These calculated values have been blurred a little, so none is exact.

Next is Li migration by the interstitial mechanism in InP (F-43m, zinc-blende, charge +1), where approximate DFT-HSE06 puts the three-dimensional migration energy at about 0.85 eV.
Our approximate DFT-r2SCAN estimate of the three-dimensional migration energy for vacancy-assisted diffusion of substitutional chromium on iridium sites in iridium is about 2.4 eV.
At the approximate DFT-r2SCAN level, the Em along [0 0 1] for palladium hopping between interstitial positions in zircon-type hafnium silicate (I41/amd, no. 141, q = 0) is 0.2 eV.
For the Em along [0 1 0] for carbon hopping between interstitial positions in β-gallium oxide (C2/m, no. 12, q = +4), the approximate DFT-HSE06 value is about 0.99 eV.
In the case of silver hopping between interstitial positions in hexagonal boron nitride (P63/mmc, no. 194, q = +1), the migration energy in the (0 0 1) plane from approximate DFT-r2SCAN is about 0.09 eV.
For tantalum hopping between interstitial positions in orthorhombic disilicon dinitride oxide (Cmc21, no. 36, q = +2, unpaired electrons: 3), the Em along [0 0 1] at the approximate DFT-r2SCAN level of theory is about 1.42 eV.
Based on approximate DFT-r2SCAN, the migration energy in the (0 0 1) plane for hydrogen hopping between interstitial positions in rhombohedral lanthanum aluminate (R-3c, no. 167, q = -1) is estimated at 1.34 eV.
The approximate DFT-HSE06 three-dimensional migration energy for vacancy-assisted diffusion of substitutional magnesium on titanium sites in rutile titanium dioxide (P42/mnm, no. 136, q = -6) (remark: 1 of the search's elastic bands or relaxations gave no result, which could hide a lower path; The guest and the vacancy have formal charges of one sign, so they may repel, and be kept together only by the definition) is about 1.60 eV.
Applied to zirconium hopping between interstitial positions in gallium phosphide (q = +1, unpaired electrons: 3) (remark: If the spin changes on the way, to 1 unpaired electrons, the barrier in r2SCAN could be as low as 1.49 eV; If the spin changes on the way, to 1 unpaired electrons, the barrier in HSE06 could be as low as 1.59 eV), approximate DFT-HSE06 gives the three-dimensional migration energy as 2.14 eV.
Note that the approximate DFT-HSE06 three-dimensional migration energy for Cr migration by the interstitial mechanism in GaSb (F-43m, zinc-blende, charge +1, unpaired electrons: 5) is about 0.43 eV.
In approximate DFT-HSE06, the migration energy in the (1 0 0) plane associated with hydrogen hopping between interstitial positions in monoclinic hafnium oxide (P21/c, no. 14, q = +1) is 0.7 eV.
Checked the approximate DFT-r2SCAN Em along [1 0 0] for germanium hopping between interstitial positions in ordered ferroelectric Hf0.5Zr0.5O2 (Pc, no. 7, q = +4) and got 2.08 eV.
System: vacancy-assisted diffusion of substitutional copper on cobalt sites in fluorite-type cobalt disilicide (Fm-3m, no. 225); functional: approximate DFT-r2SCAN; three-dimensional migration energy: about 2.7 eV.
Question: For aluminum hopping between interstitial positions in tetragonal tin monoxide (P4/nmm, no. 129, q = +1) (remark: r2SCAN's barrier changed by +0.39 eV from the smaller supercell to the larger, so it may not be converged in the cell's size), what is the migration energy in the (0 0 1) plane in approximate DFT-HSE06? Answer: 1.5 eV.
Property: three-dimensional migration energy; system: vacancy-assisted diffusion of substitutional indium on zinc sites in zinc telluride (q = -1); approximate DFT-r2SCAN value: 1.01 eV.
Turning to platinum hopping between interstitial positions in wurtzite beryllium oxide (P63mc, no. 186, q = +2), the approximate DFT-HSE06 three-dimensional migration energy amounts to 1.0 eV.
